ML-r2SCAN+rVV10, averaged at 300 K predicts that GdSbO4 (P63mc) has a direction-averaged hole mass of 3.7 m_e.

ML-r2SCAN with HSE06 band edges gives the Hf(Cu) defect in CuGaTeS (Cc) (in the growth limit that most favours this defect) (remark: further charges may be stable) a defect formation energy with EF halfway between the VBM and CBM of 3.41 eV.

ML-r²SCAN predicts that the (1 0 2) surface plane of LaNa₁₆Ga₇B₈S₃₂ (I4̄) has a surface energy per unit area of 0.43 J/m^2.

ML-HSE predicts that the (3 0 1̄) surface plane of K₄Fe₃F₁₂ (C2/m) (from the bulk band edges) has a valence band maximum below the vacuum level of 5.95 eV.

ML-HSE gives LaAg₂BiO₂Te₂ (Fm3̄) a predicted band-gap energy of 1.33 eV.

ML-HSE gives Rb₉Ac₃SiBi₆O₂₀ (P3̄m1) a predicted band-gap energy of 3.74 eV.

ML-r2SCAN with HSE06's shift gives a-Ta₁₆.₂Ge₁₁.₃Ti₃.₁O₆₉.₄ (remark: a learned potential made the glass; this method failed a lab check) a predicted Tauc gap of 4.72 eV.

ML-r2SCAN on a learned potential's paths gives Cu vacancy diffusion in Cu₂ZnSiSe₂S₂ (C2) (ion charge: 1, path: the easiest) an activation energy for migration of 0.83 eV.